Values estimated by a neural network for possibly hypothetical materials (not simulated directly)

Task: estimate the ML-DFT-HSE06 result for C at the Sb position in CdAlSbS (R3m) (remark: further charges may be stable).
Answer: charge-state transition level (1-/0) referenced to the VBM 0.0 eV

Task: estimate the ML-DFT-HSE06 result for a missing Li atom in Li2GaAlS4 (I-4) (remark: further charges may be stable).
Answer: charge-state transition level (1-/0) referenced to the VBM 0.8 eV

Q: What does ML-r2SCAN+rVV10 with HSE06 band edges give for Er at the Te position in ordered Mg0.5Cd0.5Te (P-4m2) (remark: further charges may be stable; 4f levels left out)?
A: The charge-state transition level (1-/0) referenced to the VBM is 1.8 eV.

Task: estimate the ML-r2SCAN+rVV10 with HSE06 band edges result for Tb at the Pt position in PtS2 (R-3m) (remark: further charges may be stable; 4f levels left out).
Answer: charge-state transition level (1-/0) referenced to the VBM 0.3 eV

Q: What does ML-r2SCAN with HSE06 band edges give for a missing O atom in InNbO4 (C2/m) (remark: further charges may be stable)?
A: The charge-state transition level (1-/0) referenced to the VBM is 4.1 eV.

Q: What does ML-DFT-HSE06 give for Au at the O position in SrCa4SnSi2O8I4 (P1) (remark: further charges may be stable)?
A: The charge-state transition level (1-/0) referenced to the VBM is 1.9 eV.

Q: What does ML-DD-RSH-CAM give for P at the S position in GeS2 (I41/acd) (remark: further charges may be stable)?
A: The charge-state transition level (1-/0) referenced to the VBM is 2.3 eV.

Q: What does ML-DFT-HSE06 give for Mg on Y's site in Y2(CN2)3 (C2/m) (remark: further charges may be stable)?
A: The charge-state transition level (1-/0) referenced to the VBM is 0.7 eV.